Estimated by a model fitted to DFT

Task: estimate the estimated r2SCAN+rVV10 result for the ScAl₃(100)/LiF(100) interface (remark: this method failed a lab check: work of separation).
Answer: interface separation energy 0.55 J/m2

Task: estimate the estimated r2SCAN+rVV10 result for the MgCl₂(0001)/KErTe₂(101̄4) interface.
Answer: interface separation energy 0.19 J/m2

Task: estimate the estimated r2SCAN+rVV10 result for the Nb₃Te₄(101̄0)/Fe(110) interface.
Answer: interface separation energy 1.9 J/m2

Q: What does estimated r2SCAN+rVV10 give for a film of Ru(0001) on Mo-terminated rhombohedral MoB2-type MoB₂(0001) (remark: this method has passed no lab check, and failed one on pairs that react)?
A: The work of interfacial separation per unit area is 5.48 J/m2.

Q: What does estimated r2SCAN+rVV10 give for Pm-3m ScRh3(100) on Amm2 BaTiO3(010) (remark: this method failed a lab check: work of separation)?
A: The interface separation energy is 1.62 J/m2.

Task: estimate the estimated r2SCAN+rVV10 result for the Nb₂O₅(001)/SnO₂(100) interface.
Answer: interface separation energy 1.03 J/m2

Task: estimate the estimated r2SCAN+rVV10 result for P6/mmm ScB2(10-11) on P-4m2 InGaSb2(112) [zincblende (110)] (remark: this method failed a lab check: work of separation).
Answer: interface separation energy 1.57 J/m2

Task: estimate the estimated r2SCAN+rVV10 result for the CuAu(001)/Sb₂S₃(100) interface (remark: this method failed a lab check: work of separation).
Answer: interface separation energy 1.57 J/m2